# Output of a DFT surrogate for materials that may not exist

Q: What does ML-r2SCAN+rVV10 give for orthorhombic Ta4PSe [Pmma]?
A: The enthalpy of formation is -0.61 eV atom⁻¹.

Task: estimate the ML-r2SCAN result for orthorhombic CaSc3O2N2 [Cmmm].
Answer: enthalpy of formation -2.72 eV atom⁻¹

Task: estimate the ML-r2SCAN+U result for orthorhombic Nd2Sc6Ni4O19 [Cmce].
Answer: enthalpy of formation -2.79 eV atom⁻¹

Task: estimate the ML-HSE06 result for rhombohedral Mg6Sn2PtO12 [R-3].
Answer: enthalpy of formation -2.13 eV atom⁻¹

Task: estimate the ML-r2SCAN+rVV10 result for cubic TaAg3Po4 [P-43m].
Answer: enthalpy of formation -0.02 eV atom⁻¹

Task: estimate the ML-r2SCAN result for tetragonal Mg4NiPt5 [P4/mmm].
Answer: enthalpy of formation -0.72 eV atom⁻¹

Q: What does ML-r2SCAN give for trigonal AuGaSi2 [P3m1]?
A: The enthalpy of formation is 0.02 eV atom⁻¹.

Q: What does ML-r2SCAN+rVV10 give for GeGa2O4 [C2221]?
A: The enthalpy of formation is -1.81 eV atom⁻¹.